Estimates, from a fitted model

# ML-estimated thermal conductivity λ [W/(m K)]; ML-estimated formation enthalpy [eV/atom]; ML-estimated highest zone-center phonon frequency [cm⁻¹]; ML-estimated point of fusion [K]
hexagonal Be4O7RbSb (P63mc, hexagonal), 3.78, -2.64, 1016, 1800
Hg2O4Ru, 2.20, -0.85, 795, 1000
Nb0.77Ta0.23S2 (R3m), 8.6, -1.20, 409, 1600
Bi10O27Ti6, 1.48, -2.14, 848, 1400
BCl4H5O2, 1.07, -1.16, 3053, 320
BiO2Tl, 1.86, -1.04, 498, 960
As2Cu2O13Te2, 4.77, -1.17, 920, 1100
orthorhombic CaGd2O4 (Pnma, orthorhombic), 2.01, -3.63, 621, 2300
Er2Si2O6.3S0.7, 3.12, -3.41, 1058, 1900
BrORh, 9.5, -0.74, 599, 1100
Sr2MgSb2, 1.15, -1.03, 232, 1400
Ce6MnTe2, 1.34, -0.78, 168, 1300
K0.8Tl0.2Co2S2, 1.61, -0.68, 391, 1200
O4SnTb2, 2.29, -3.15, 623, 1800
Ge0.7Sn0.3, 7.8, 0.03, 274, 780
Ga3NaS6Zn, 1.89, -1.04, 418, 1300
Na2S3Si, 1.56, -1.23, 593, 980
F9Fe2P, 1.54, -2.64, 855, 730
Mg0.06Fe1.94SiO4, 2.96, -2.22, 953, 1600
Zr0.9Ti0.1CoSb, 11.9, -0.77, 267, 1900
LiBS2, 9.0, -0.98, 749, 1200
Ba4Se10Zr3, 0.68, -1.91, 267, 1700
BiFeMg2S5, 1.25, -0.98, 387, 1300
Ag8Se6Si, 0.247, -0.23, 390, 1100
Ba2N3Nb, 2.38, -1.21, 845, 1700
Li2O3Se, 2.01, -1.77, 847, 900
Mn5MoO17Sb4, 2.94, -1.89, 818, 1500
BiMgNb, 5.5, -0.21, 285, 1300
MgPAsSn, 4.65, -0.40, 351, 1100
K0.96Rb0.04Cl, 4.33, -2.27, 154, 1000
Ba0.87Sr0.13F2, 3.30, -4.18, 302, 1500
Er3O12V5, 4.77, -3.12, 710, 2200